Crystal & Symmetry & System & Functional & Remark & Ionisation energy [eV] \\
\hline
(01$\bar{1}$2) SnPtF$_{6}$ surface & R$\bar{3}$ & from the bulk band edges & ML-r2SCAN+U & - & 8.1 \\
(201) TbAgPbS$_{3}$O surface & P$\bar{1}$ & from the bulk band edges & ML-HSE & 4f levels left out & 5.7 \\
(110) ordered Mg$_{0.2}$Cd$_{0.8}$Se surface & I$\bar{4}$m2 & from the bulk band edges & ML-r2SCAN+rVV10 & - & 6.1 \\
(100) K$_{2}$ScF$_{5}$ surface & P4/mmm & from the bulk band edges & ML-r²SCAN & - & 6.7 \\
(110) AgTcO$_{4}$ surface & I4$_{1}$/a & from the bulk band edges & ML-HSE & - & 8.3 \\
(201) Ba$_{2}$Sb$_{2}$S$_{5}$ surface & Ima2 & from the bulk band edges & ML-r2SCAN+rVV10 & - & 4.2 \\
Sr2CaMoO6 & Fm-3m & (111) surface, from the bulk band edges & ML-r²SCAN & - & 3.5 \\
(010) Al$_{2}$Si$_{2}$O$_{7}$ surface & C2/m & from the bulk band edges & ML-r²SCAN & - & 7.6 \\
(10$\bar{2}$) Cu$_{2}$B$_{2}$O$_{5}$ surface & P$\bar{1}$ & from the bulk band edges & ML-HSE & - & 7.3 \\
(101) BAsSe$_{4}$ surface & I$\bar{4}$ & from the bulk band edges & ML-HSE & - & 5.9 \\
SrCrP2O7 & P-1 & (010) surface, from the bulk band edges & ML-r2SCAN+U & - & 5.0 \\
(12$\bar{3}$2) Li$_{3}$NbO$_{3}$ surface & P3 & from the bulk band edges & ML-r²SCAN & - & 2.5 \\
(010) CdBeSe$_{2}$ surface & Pmn2$_{1}$ & from the bulk band edges & ML-HSE & - & 6.0 \\
(3$\bar{1}$$\bar{2}$1) LiMg$_{2}$IO$_{6}$ surface & R3 & from the bulk band edges & ML-HSE & - & 8.4 \\
(010) Y$_{4}$TiF$_{16}$ surface & P$\bar{1}$ & from the bulk band edges & ML-HSE & - & 11.0 \\
(111) Co$_{3}$OF$_{5}$ surface & Amm2 & from the bulk band edges & ML-r2SCAN+U & - & 6.9 \\
GeRuS & Pmn21 & (100) surface, from the bulk band edges & ML-HSE & - & 5.5 \\
(110) PbCuO$_{2}$ surface & Cmcm & from the bulk band edges & ML-r²SCAN & - & 4.4 \\
(100) BaMnSbF surface & P4/nmm & from the bulk band edges & ML-r²SCAN & - & 3.5 \\
(100) HfNCl surface & Pmmn & from the bulk band edges & ML-HSE & - & 7.3 \\
(010) MgBeS$_{2}$ surface & Pmc2$_{1}$ & from the bulk band edges & ML-HSE & - & 7.0 \\
(110) Sr$_{2}$FeNbO$_{6}$ surface & Fm$\bar{3}$m & from the bulk band edges & ML-r2SCAN+U & - & 6.6 \\
(001) KBaScMoO$_{6}$ surface & P4/nmm & from the bulk band edges & ML-r²SCAN & - & 4.2 \\
(111) ordered Mg$_{0.25}$Hg$_{0.5}$Cd$_{0.25}$S surface & I$\bar{4}$2m & from the bulk band edges & ML-HSE & - & 6.6 \\